Surrogate-model predictions

4H-SiC, complex of fluorine at an interstitial site and vanadium at an interstitial site by ML-HSE06 => binding energy (positive if they attract) (between neutral defects) 3.5 eV
O2 Si1 [P3_221], diffusion of interstitial boron, α-quartz, singly positive by ML-estimated r²SCAN => migration barrier 1.43 eV
zincblende InP, V_{P}–K_{i} pair by ML-estimated HSE06 (remark: shallow levels aren't counted) => transition level below conduction band (+2/0) 0.56 eV
Si-I, Mn_{Si}–Zn_{Si} pair by ML-HSE06 (remark: shallow levels aren't counted) => transition level below conduction band (0/-1) 0.79 eV
A-La2O3, V_{O}–Co_{i} pair by ML-HSE06 (remark: shallow levels aren't counted) => transition level above valence band (+3/+2) 3.57 eV
rocksalt MgO, Br_{O}–Na_{Mg} pair by ML-HSE06 (remark: shallow levels aren't counted) => transition level above valence band (+1/0) 0.71 eV
alpha-quartz GeO2 [P3_121], As_{Ge}–S_{O} pair by estimated HSE06 (remark: shallow levels aren't counted) => transition level above valence band (+1/-1) 4.17 eV
HfZrO4 [Pc], Ti on Hf's site next to interstitial Cr, an ordered alloy by ML-estimated HSE06 => binding energy (positive if they attract) (Fermi level at mid-gap) 0.67 eV
cubic diamond (C), Ge_{C}–Cu_{i} pair by estimated HSE06 (remark: shallow levels aren't counted) => transition level below conduction band (0/-1) 1.09 eV
α-Al2O3, Sn_{Al}–O_{i} pair by ML-HSE06 (remark: shallow levels aren't counted) => transition level below conduction band (+2/+1) 7.22 eV
monoclinic HfO2 [P2_1/c], N_{O}–Sn_{Hf} pair by estimated HSE06 (remark: shallow levels aren't counted) => transition level above valence band (+5/+4) 0.57 eV
zinc-blende CdTe [F-43m], Br on Te's site next to In on Cd's site by ML-HSE06 => binding energy (positive if they attract) (Fermi level at the valence band's top) -0.28 eV
β-Ga2O3 [C2/m], As on O's site next to a vacancy of Ga by ML-HSE06 => binding energy (positive if they attract) (Fermi level at the host's own trapped hole's level) 6.94 eV
romarchite (SnO), P_{O}–Te_{O} pair by ML-HSE06 (remark: shallow levels aren't counted) => transition level above valence band (0/-1) 0.34 eV
zinc-blende GaAs [F-43m], C on As's site next to interstitial N by ML-estimated HSE06 (remark: shallow levels aren't counted) => transition level above valence band (-1/-2) 1.18 eV
wurtzite AlN [P6_3mc], Mg_{Al}–Sn_{Al} pair by ML-HSE06 (remark: shallow levels aren't counted) => transition level above valence band (+1/0) 0.23 eV
monoclinic ZrO2, Sb_{Zr}–Cl_{i} pair by ML-estimated HSE06 => binding energy (positive if they attract) (Sb_Zr(+1) + Cl_i(+2) → Sb_Zr–Cl_i(+3)) -0.29 eV
β-Si3N4, Ga_{Si}–Lu_{Si} pair by estimated HSE06 (remark: shallow levels aren't counted) => transition level above valence band (+1/0) 0.12 eV
wurtzite GaN [P63mc], Lu on Ga's site next to Zr on Ga's site by ML-HSE06 => binding energy (positive if they attract) (Lu_Ga(0) + Zr_Ga(+1) → Lu_Ga–Zr_Ga(+1)) 0.06 eV
InGaAs2 [P-4m2], Mn migration by the interstitial mechanism, ordered zinc-blende, charge 0 by ML-HSE06 => migration barrier 0.41 eV
Al1 La1 O3 [R-3c], diffusion of interstitial chromium, rhombohedral, net charge +6 by surrogate r²SCAN => migration barrier 2.91 eV
BN [F-43m], Si on B's site next to interstitial Be by ML-HSE06 => binding energy (positive if they attract) (Si_B(+1) + Be_i(+2) → Si_B–Be_i(+3)) -1.28 eV
Te1 Zn1 [F-43m], diffusion of interstitial gold, zinc-blende, singly negative by surrogate HSE06 => migration barrier 0.74 eV
cubic GaP, Li_{Ga}–Mg_{Ga} pair by surrogate HSE06 => binding energy (positive if they attract) (Li_Ga(0) + Mg_Ga(-1) → Li_Ga–Mg_Ga(-1)) 0.25 eV